# Properties predicted by machine learning (not calculations)

## MgBe7Nb16O32 [C2/c], (11-1) surface, from the bulk band edges
ML-HSE06 hybrid DFT results
ionization potential: 4.32 eV

## NeP2(01-11) surface [P-3m1], from the bulk band edges
ML-HSE06 hybrid DFT results
ionization potential: 6.16 eV

## podlesnoite (BaCa2(CO3)2F2), (100) slab, from the bulk band edges
ML-HSE06 hybrid DFT results
ionization potential: 6.71 eV

## Sc4In2S9 (scandium indium sulfide) [P-3c1], (0001) slab, from the bulk band edges
ML-r2SCAN+rVV10 results
ionization potential: 6.79 eV

## TiPtGe (titanium platinum germanide) [F-43m], (111) slab, from the bulk band edges
ML-r2SCAN meta-GGA results
ionization potential: 4.53 eV

## Ba2FeSbO6 [P21/c], (011) surface, from the bulk band edges
ML-HSE06 hybrid DFT results
ionization potential: 5.16 eV

## Mn2CoB2O6 [P21/c], (10-1) surface, from the bulk band edges
ML-r2SCAN+U results
ionization potential: 5.20 eV

## Th2O2TeS [P4/nmm], (112) surface, from the bulk band edges
ML-HSE06 hybrid DFT results
ionization potential: 4.47 eV

## YF3 (yttrium fluoride) [Cmcm], (010) slab, from the bulk band edges
ML-r2SCAN meta-GGA results
ionization potential: 9.58 eV

## Be4Ge5As6Po(100) surface [F-43m], from the bulk band edges
ML-r2SCAN meta-GGA results
ionization potential: 4.82 eV

## K6RbSb2IrF30(1-10) surface [P-1], from the bulk band edges
ML-HSE06 hybrid DFT results
ionization potential: 9.25 eV

## La2ZnO4 (lanthanum zinc oxide) [C2/m], (110) slab, from the bulk band edges
ML-HSE06 hybrid DFT results
ionization potential: 5.60 eV